Surrogate-model predictions

At the estimated HSE level, Al on Zn's site next to Ti on Zn's site in zinc-blende ZnSe (F-43m) (remark: shallow levels aren't counted) shows a double donor level (2+/+) above E_v of 1.22 eV.
According to ML-r²SCAN, diffusion of Ti-site Fe via Ti vacancies in cubic TiN (titanium nitride) (Fm-3m, #225) (rock-salt) has a migration barrier of 3.32 eV.